Output of a DFT surrogate for known or invented materials (not simulated directly).

ML-HSE06 predicts that Cd(Te) in cubic ordered Mg₀.₇₅Cd₀.₂₅Te (space group P4̄3m) (remark: further charges may be stable) has a transition level above valence band (0/-1) of 2.46 eV.
ML-r2SCAN with HSE06 band edges gives N on O's site in RbZn2(HPO4)(PO4) (space group P-1) (remark: further charges may be stable) a transition level above valence band (0/-1) of 3.10 eV.
ML-r2SCAN with HSE06 band edges gives V(F) in monoclinic InScF₄ (space group C2/c) (remark: further charges may be stable) a transition level above valence band (0/-1) of 2.46 eV.
ML-HSE06 predicts that Al(Ge) in hexagonal Ge (space group P6₃/mmc) (remark: further charges may be stable) has a transition level above valence band (0/-1) of 0.03 eV.